Rough figures, taken from calculations and perturbed at random

approximate HSE06 predicts that the As vacancy beside substitutional Sn on the Ga sublattice in zinc-blende GaAs (remark: Sn_Ga–v_As(-1) can rearrange into a lower defect; Sn_Ga–v_As can rearrange into a lower defect; v_As can rearrange into a lower defect) has an energy lowering upon pairing, Sn_Ga(+1) + v_As(-1) + e⁻ → Sn_Ga–v_As(-1) of 1.41 eV. approximate HSE06 predicts that the nearest-neighbour pair of As occupying one Te site and substitutional As on the Te site in zinc-blende CdTe (remark: a lower state of As_Te–As_Te(-1) may be missing) has a binding energy associated with As_Te(-1) + As_Te(0) → As_Te–As_Te(-1) of 0.31 eV. approximate HSE06 predicts that a complex of arsenic in place of one silicon atom and boron at a silicon site in α-quartz SiO2 has a binding energy at E_F = the valence band's top of 0.07 eV. approximate HSE06 predicts that silicon replacing a hafnium atom next to an extra, interstitial fluorine atom in monoclinic HfO2 [P21/c] (remark: Si_Hf–F_i can rearrange into a lower defect; F_i can rearrange into a lower defect) has an energy released by the reaction Si_Hf(0) + F_i(-1) → Si_Hf–F_i(-1) of 0.48 eV. approximate HSE06 predicts that the In_Si-C_i pair in silicon has a binding energy at E_F = the conduction band's bottom of 0.92 eV. approximate HSE06 predicts that one F atom in an interstitial position paired with substitutional F on the O site at nearest-neighbour distance in monoclinic ZrO2 (remark: F_O–F_i can rearrange into a lower defect; the host may rearrange around F_i(0); F_i can rearrange into a lower defect) has a binding energy of the neutral pair of 4.7 eV. approximate HSE06 predicts that Ga on Mg's site next to interstitial H in rock-salt MgO has a binding energy (attraction positive) for Ga_Mg(+1) + H_i(-1) → Ga_Mg–H_i(0) of 1.05 eV. approximate HSE06 gives Sn on the Ga site next to Zn at a Ga site in beta-Ga2O3 [C2/m] a pair binding energy for a Fermi level at the host's own trapped hole's level of 0.14 eV. approximate HSE06 gives the Ga_Zn-O_i pair in crystalline InGaZnO4, with Ga and Zn ordered in rows a binding energy (positive if they attract) (Fermi level at the valence band's top) of -1.09 eV. approximate HSE06 predicts that a complex of Ga replacing an Al atom and substitutional Hf on the Al sublattice in α-Al2O3 has an energy gain upon Ga_Al(0) + Hf_Al(+1) → Ga_Al–Hf_Al(+1) of 0.16 eV. approximate HSE06 predicts that the B_Si-C_N pair in sinoite (Si2N2O) (remark: B_Si–C_N can rearrange into a lower defect) has a binding energy (positive if they attract) (between neutral defects) of 0.53 eV. approximate HSE06 gives the N-on-C substitution directly beside B occupying one C site in C [Fd-3m] a binding energy (Fermi level at the conduction band's bottom) of 0.34 eV. approximate HSE06 predicts that the nearest-neighbour configuration of the Sc_Ti substitutional defect and the Sc_Ti substitutional defect in tetragonal SrTiO3 [I4/mcm] (remark: sensitive to the host's soft mode; the perfect host can distort, which the reference lacks) has a E_B (neutral) of 0.56 eV. approximate HSE06 predicts that H at an interstitial site adjacent to a vacant Ga site in alpha-GaN has a binding energy (positive if they attract) (v_Ga(-1) + H_i(+1) → v_Ga–H_i(0)) of 3.08 eV. approximate HSE06 predicts that a C_P substitution next to a Cd_In substitution in zinc-blende InP (remark: C_P–Cd_In can rearrange into a lower defect) has a defect-pair binding energy for C_P(-1) + Cd_In(-1) → C_P–Cd_In(-2) of -0.37 eV. approximate HSE06 predicts that the oxygen vacancy beside substitutional gallium on the tin sublattice in alpha-SnO [P4/nmm] has a neutral-state association energy of 0.65 eV. approximate HSE06 gives Al at a site normally held by B directly beside the N monovacancy in h-BN an equilibrium binding energy at the valence band's top of 2.2 eV. approximate HSE06 gives a nearest-neighbor pair of Sn on the Ge site and substitutional Ga on the Si sublattice in zinc-blende SiGe [F-43m] (an ordered alloy) (remark: Sn_Ge(0) can rearrange into a lower defect) a binding energy (positive if they attract) (between neutral defects) of 0.19 eV. approximate HSE06 predicts that Ga on the Si sublattice as a nearest neighbour of Cl substituting for C in 4H-SiC [P63mc] has an association energy for Cl_C(+3) + Ga_Si(-1) → Cl_C–Ga_Si(+2) of 2.49 eV. approximate HSE06 predicts that a nearest-neighbor pair of the oxygen vacancy and strontium replacing a lanthanum atom in hexagonal La2O3 has a binding energy for Sr_La(-1) + v_O(+1) → Sr_La–v_O(0) of 0.27 eV. approximate HSE06 predicts that substitutional Sn on the In sublattice paired with Te in place of one As atom in In0.5Ga0.5As, with In and Ga in alternate (001) planes (the real alloy is mostly random) has a binding energy, neutral complex from neutral partners of 0.09 eV. approximate HSE06 predicts that N on O's site next to N on O's site in rutile SnO2 has a binding energy (positive if they attract) (N_O(0) + N_O(+3) → N_O–N_O(+3)) of 3.34 eV. approximate HSE06 gives substitutional Si on the Y site next to one Si atom in place of a host Y atom in bixbyite Y2O3 (remark: the host may rearrange around Si_Y–Si_Y(-2)) an association energy for Si_Y(-1) + Si_Y(-1) → Si_Y–Si_Y(-2) of 0.91 eV. approximate HSE06 predicts that the H_i defect adjacent to H at an interstitial site in Ge-I has a binding energy with the Fermi level at mid-gap of 2.35 eV.